Machine-learning estimates, not calculations

| compound | functional | remark | work of separation W_sep [J/m2] |
|---|---|---|---|
| fcc Cu(100) on top of orthorhombic HfSi(110) | ML-r2SCAN+rVV10 | - | 3.05 |
| Ir(111)/TiSi(210) stack | ML-r2SCAN+rVV10 | this method has passed no lab check, and failed one on pairs that react | 4.64 |
| body-centered tetragonal In(101) on top of chalcopyrite CuAlTe₂(001) | ML-r2SCAN+rVV10 | this method failed a lab check: work of separation | 0.35 |
| fcc Pb(100) on top of tetragonal Ba₃SiO₅(001) | ML-r2SCAN+rVV10 | this method failed a lab check: work of separation | 0.74 |